Machine-learning estimates, not calculations

surrogate HSE06 gives Fe on the Si sublattice directly beside F at an interstitial site in alpha-quartz SiO2 (remark: shallow levels aren't counted) a E(0/-1) − E_VBM of 2.43 eV.

ML-estimated r2SCAN predicts that Hf_int^0 in SiC (F-43m) (3C) has an activation energy for migration of 1.6 eV.

ML-HSE06 predicts that N on O's site next to Sc on Hf's site in monoclinic HfO2 has a binding energy (positive if they attract) (N_O(-1) + Sc_Hf(-1) → N_O–Sc_Hf(-2)) of -0.4 eV.

ML-HSE06 gives the 1NN complex of the Sn-on-Zr substitution with N on the O sublattice in monoclinic ZrO2 (P21/c) (remark: shallow levels aren't counted) a ε(+5/+4) referenced to the valence band edge of 0.9 eV.

ML-r2SCAN predicts that P in interstitial configuration with charge -1 in ZnTe (F-43m) (zinc-blende) has a long-range migration barrier of 0.67 eV.

estimated r2SCAN predicts that substitutional Mo on the Si sublattice diffusing with a Si vacancy in NiSi2 (Fm-3m) (fluorite-type) has an energy barrier for diffusion (excluding formation) of 1.79 eV.

estimated HSE06 gives Pd substituting for Ge next to the S_Ge substitutional defect in zinc-blende SiGe (an ordered alloy) (remark: shallow levels aren't counted) a (0/-1) level measured from the valence band maximum of 1.02 eV.

ML-estimated HSE06 gives the Si interstitial carrying total charge +2 in wurtzite ZnO a migration barrier of 1.06 eV.

ML-estimated HSE06 predicts that the In-on-Ga substitution in the first coordination shell of Ag on the Ga sublattice in zinc-blende GaP has a binding energy of the -2 complex of -0.01 eV.

estimated HSE06 predicts that Li on Ga's site next to Sr on Ga's site in β-Ga2O3 (remark: shallow levels aren't counted) has a +1/0 ionization level above the VBM of 0.91 eV.

estimated r2SCAN gives Mn migration by the interstitial mechanism in HfSiO4 (I41/amd) (zircon-type, charge +3) a migration barrier of 0.63 eV.

ML-estimated HSE06 gives Si occupying one Ti site and the Sr_Ti substitutional defect on neighbouring sites in rutile (TiO2) a pair binding energy for a Fermi level at mid-gap of 0.29 eV.

ML-predicted DFT-HSE06 predicts that C on B's site next to interstitial vanadium (V, which isn't a vacancy) in BN (F-43m) has a binding energy (positive if they attract) (C_B(+1) + vanadium_i(+2) → C_B–vanadium_i(+3)) of -0.93 eV.

surrogate HSE06 gives a Li_i interstitial beside interstitial hydrogen in bixbyite Y2O3 (remark: shallow levels aren't counted) a +2/0 thermodynamic level (from VBM) of 3.16 eV.

ML-estimated HSE06 gives substitutional N on the O site adjacent to one Ag atom in place of a host Al atom in theta-Al2O3 a binding energy for Ag_Al(0) + N_O(+1) → Ag_Al–N_O(+1) of 2.34 eV.

ML-HSE06 gives Ag on Ge's site next to interstitial Cu in quartz-type GeO2 an energy released by the reaction Ag_Ge(0) + Cu_i(+1) → Ag_Ge–Cu_i(+1) of 2.19 eV.